Surrogate-model predictions

ZrS(001) (P4/nmm) with an Ag(111) (Fm-3m) overlayer by ML-predicted r2SCAN+rVV10 => interface separation energy 0.91 J m⁻²
Ca2SnO4(010) (Pbam) with a CuAl2(211) (I4/mcm) overlayer by ML-predicted r2SCAN+rVV10 (remark: this method failed a lab check: work of separation) => interface separation energy 2.2 J m⁻²
P42/mnm CoGa3(001) on P4/nmm SnO(001) by ML-predicted r2SCAN+rVV10 (remark: this method failed a lab check: work of separation) => interface separation energy 1.02 J m⁻²
RbYS2(10-11) (R-3m) with a CaS(100) (Fm-3m) overlayer by ML-predicted r2SCAN+rVV10 => interface separation energy 0.32 J m⁻²
Pnma SrSnO3(010) on Pm-3m PbTiO3(110) by ML-predicted r2SCAN+rVV10 => interface separation energy 1.57 J m⁻²
Al(001) on TiO2(110) (brookite structure) by ML-predicted r2SCAN+rVV10 (remark: this method failed a lab check: a work of adhesion's change between two substrates) => work of interfacial separation per unit area 1.14 J m⁻²
ScPt3(100) (Pm-3m) with a ZrN(100) (Fm-3m) overlayer by ML-predicted r2SCAN+rVV10 => interface separation energy 3.48 J m⁻²
film of Ca(111) on scheelite-structured PbWO4(001) by ML-predicted r2SCAN+rVV10 (remark: this method failed a lab check: a work of adhesion's change between two substrates) => work of interfacial separation per unit area 1.48 J m⁻²